Learned estimates of DFT results for materials that may not exist:

ML-r2SCAN+rVV10 run on SSeMgSbP (Cmc21), calculated at 300 K finished: isotope-pure lattice thermal conductivity (LTC) = 3 W m-1 K-1
ML-DFT-r2SCAN run on Ba2LiNO (P21/m), calculated at 300 K finished: isotope-pure lattice thermal conductivity (LTC) = 1.9 W m-1 K-1
ML-r2SCAN+rVV10 run on NdYO3 (C2/m) finished: average lattice thermal conductivity κL at 300 K without isotope scattering (Boltzmann transport equation, r2SCAN) = 6 W m-1 K-1
ML-DFT-r2SCAN run on V2BiAsSe4O5 (I41/a) finished: average lattice thermal conductivity κL at 300 K without isotope scattering (Boltzmann transport equation, r2SCAN) = 0.9 W m-1 K-1
ML-r2SCAN+U run on Sr3FeTa2O9 (C2/m), calculated at 300 K finished: isotope-pure lattice thermal conductivity (LTC) = 2.8 W m-1 K-1
ML-DFT-r2SCAN run on Y(SeO3)Br (Pnma), calculated at 300 K finished: isotope-pure lattice thermal conductivity (LTC) = 1.7 W m-1 K-1
ML-DFT-r2SCAN run on Mg11Cu2Sb8 (P-1) finished: average lattice thermal conductivity κL at 300 K without isotope scattering (Boltzmann transport equation, r2SCAN) = 0.8 W m-1 K-1
ML-r2SCAN+rVV10 run on CaGe8PbSe10 (C2221), temperature: 300 finished: average lattice thermal conductivity κL at 300 K without isotope scattering (Boltzmann transport equation, r2SCAN) = 0.8 W m-1 K-1